Predictions of a model fitted to DFT (not simulated directly).

With ML-r2SCAN, we obtain for HfTiS4 (P1) a modulus of rigidity (G) of 21.4 GPa.
Calculations on LiZn2VMoO8 (R3) with ML-r2SCAN yield a modulus of rigidity (G) of 16.9 GPa.
With ML-r²SCAN+U, we obtain for SrCr3Ti4O12 (Im-3) a modulus of rigidity (G) of 118 GPa.
Calculations on Ca2Pt2Pb (Fdd2) with ML-r2SCAN yield a modulus of rigidity (G) of 25.0 GPa.
With ML-r2SCAN, we obtain for CuCoCr4S8 (Pmm2) a modulus of rigidity (G) of 41.7 GPa.
With ML-r2SCAN, we obtain for CsCu2Sc3Se6 (C2/m) a modulus of rigidity (G) of 27.7 GPa.
Calculations on Sc5Se7 (P-1) with ML-r2SCAN yield a modulus of rigidity (G) of 38.8 GPa.
With ML-r2SCAN, we obtain for Hf4MoIr3 (Im-3m) a modulus of rigidity (G) of 81 GPa.
With ML-r2SCAN, we obtain for Th5Ti3GeB2O21 (P-1) a modulus of rigidity (G) of 72 GPa.
Calculations on TiW3N6 (P63/mcm) with ML-r2SCAN yield a modulus of rigidity (G) of 162 GPa.
Calculations on MoB (Cmcm) with ML-r2SCAN yield a modulus of rigidity (G) of 210 GPa.
Calculations on Sm3Tm (P63/mmc) with ML-r2SCAN yield a modulus of rigidity (G) of 22.3 GPa.
With ML-r2SCAN, we obtain for WTc4CoIr2 (Amm2) a modulus of rigidity (G) of 163 GPa.
With ML-r2SCAN, we obtain for Ti6MgGa (P-6m2) a modulus of rigidity (G) of 46.8 GPa.
With ML-r2SCAN, we obtain for BaGeAlSi2 (I-4m2) a modulus of rigidity (G) of 27.0 GPa.
With ML-r2SCAN, we obtain for W2Au3Pt4 (P-4m2) a modulus of rigidity (G) of 67 GPa.
With ML-r2SCAN, we obtain for Ag2InAlTe2S2 (C2) a modulus of rigidity (G) of 15.3 GPa.
Calculations on CuNiSe2 (P-1) with ML-r2SCAN yield a modulus of rigidity (G) of 26.3 GPa.
With ML-r2SCAN, we obtain for LiBiZn7Ti3O16 (P2) a modulus of rigidity (G) of 55 GPa.
With ML-r²SCAN+rVV10, we obtain for BaAl2Sb2 (P63/mmc) a modulus of rigidity (G) of 28.4 GPa.
Calculations on BaMg4Au2 (P42/mnm) with ML-r2SCAN yield a modulus of rigidity (G) of 20.6 GPa.
With ML-r²SCAN+rVV10, we obtain for SnH6S2Cl6 (P-1) a modulus of rigidity (G) of 5.7 GPa.
With ML-r2SCAN, we obtain for La2Mn2B2C (C2/m) a modulus of rigidity (G) of 50 GPa.
With ML-r2SCAN, we obtain for Y12Sc2Si3Ge11 (Pmm2) a modulus of rigidity (G) of 61 GPa.